Formula	Space group	Theory	Result
Sr3BaMg3	P-6m2	ML-r²SCAN, from the Fermi surface	mean free-carrier plasma frequency ω_pl 2.29 eV
AgRhPtB	I-4m2, tetragonal	ML-r2SCAN	plasma energy ħω_p 5.61 eV
Y₃CoAl₃Ge₂	P-62m, hexagonal	ML-r2SCAN	plasma energy ħω_p 2.63 eV
Ba₂Au₃GaMn₄	P-4m2, tetragonal	ML-r2SCAN	plasma energy ħω_p 2.31 eV
Mn₂InCrS₆	C2/m, monoclinic	ML-r²SCAN+rVV10	plasma energy ħω_p 1.19 eV
Ta5Nb2Zn2NiPd	P-3m1	ML-PBEsol, from the Fermi surface	mean free-carrier plasma frequency ω_pl 3.24 eV
FeCo₅Ge₂	Fd-3m, cubic	ML-r²SCAN, from the Fermi surface	mean free-carrier plasma frequency ω_pl 5.21 eV
Hf₃ZrTc₃Pt₉	P3m1, trigonal	ML-r2SCAN	Drude plasma frequency calculated with r2SCAN 2.62 eV